Estimated by a model fitted to DFT

ML-estimated HSE06 gives the Na_Zn substitutional defect directly beside one Ti atom in place of a host In atom in crystalline InGaZnO4, with Ga and Zn ordered in rows a binding energy (positive if they attract) (between neutral defects) of 3.06 eV.

surrogate r2SCAN predicts that the Ga_Te-V_Te pair with charge +1 in ZnTe (zinc-blende) has a hopping barrier for long-range diffusion of 1.57 eV.

ML-estimated HSE06 gives the Li_W-Ti_W complex in 2H-WSe2 a binding energy of the pair in charge state -3 of -0.18 eV.

ML-predicted HSE06 gives Be on the Hf sublattice next to the Sc-on-Hf substitution in zircon-type HfSiO4 a fixed-charge binding energy (q = -3) of -0.54 eV.

surrogate HSE06 gives the Al_Sc-Nb_Sc pair in cubic Sc2O3 in Ia-3 (remark: shallow levels aren't counted) a thermodynamic 0/-1 level above the valence band of 5.38 eV.

ML-predicted r2SCAN gives Hf-site Ba with an adjacent Hf vacancy with charge -6 in HfO2 (monoclinic) a kinetic barrier to long-range diffusion of 3.18 eV.

ML-estimated HSE06 predicts that a nearest-neighbor pair of a Ga atom occupying a P site and Ga on the P site in zinc-blende InP has a binding energy with the Fermi level at the valence band's top of 0.65 eV.

estimated HSE06 predicts that a single P atom replacing Al in the first coordination shell of the Ti_Al substitutional defect in wurtzite AlN in P63mc has a binding energy (positive if they attract) (P_Al(+2) + Ti_Al(+1) → P_Al–Ti_Al(+3)) of -1 eV.

ML-predicted HSE06 predicts that a Mn interstitial defect paired with a substitutional vanadium impurity in diamond (C) has an association energy for (vanadium_C-Mn_i)^{+3} formed from vanadium_C^{+1} + Mn_i^{+2} (isolated defects minus complex) of -0.31 eV.

ML-estimated HSE06 gives the nearest-neighbour pair of an extra C atom between lattice sites and N on the O sublattice in β-Ga2O3 in C2/m (remark: shallow levels aren't counted) a 0/-1 thermodynamic level (from VBM) of 3.95 eV.

ML-estimated HSE06 gives the Na_Zn substitutional defect next to one Na atom in place of a host Zn atom in zinc-blende ZnS in F-43m (remark: shallow levels aren't counted) a location of ε(-1/-2) above the valence band edge of 0.46 eV.

ML-HSE06 gives the 1NN complex of Ag substituting for La with an empty O lattice site in hexagonal La2O3 in P-3m1 (remark: shallow levels aren't counted) a transition level for +1/0 relative to the VBM of 1.03 eV.